Approximate values from a learned model for possibly hypothetical materials (not simulated directly):

With ML-r²SCAN, we obtain for Mg₂CrNi₃S₈ (R3̄m, No. 166) an effective mass of holes of 2.2 m_0.

With ML-r²SCAN, we obtain for Tm₆AlNi₂B₂W (I4̄, No. 82) a formation enthalpy of -0.3 eV per atom.

With ML-HSE06+D3, we obtain for Ba2Ti3O8 (C2/m) a predicted bandgap energy of 4.4 eV.

Calculations on Mg2Au4Ga (C2/m) with ML-r²SCAN yield a formation enthalpy of -0.4 eV per atom.

Calculations on the orthorhombic perovskite-type LaGaO₃(120)/TiN(001) interface with ML-r²SCAN+rVV10 with HSE06 band edges yield a Schottky barrier height for electrons of 1.4 eV.

Calculations on Ta6W3V (P21/m) with ML-r²SCAN yield a modulus of rigidity of 74 GPa.

Calculations on the (310) Ac₆HfTh₃Np₃O₂₆ surface (Pnnm, No. 58) with ML-r²SCAN yield a γ_surf of 0.9 J/m^2.

Calculations on the (100) surface of SrNb2O6 (Pmma) (from the bulk band edges) with ML-r²SCAN yield an ionization potential of 6.1 eV.

With ML-r²SCAN, we obtain for ordered Sn₁.₅Ge₁.₅As₄ (Imm2, No. 44) a modulus of rigidity of 27 GPa.

With ML-r²SCAN+rVV10 with HSE06 band edges, we obtain for a WO₃(001)/La₂O₂S(0001) stack a VBO (WO₃ relative to La₂O₂S) of -1.9 eV.

Calculations on YZr₃N₄ (Pm3̄m, No. 221) with ML-r²SCAN yield an average linear thermal expansivity at T = 300 K of 7 ×10⁻⁶ K⁻¹.

Calculations on monolayer MoSi2N4 on HfTe2 with ML-r²SCAN+rVV10 yield a work of adhesion W_adh for rigid separation of 0.3 J/m^2.